Approximate values from a learned model (not simulated directly)

formula; method; remark; work of separation [J/m²]
bilayer LaBr3; ML-r2SCAN+rVV10; this method failed a lab check; 0.286
BL HfGeSe4; ML-r2SCAN+rVV10; this method failed a lab check; 0.310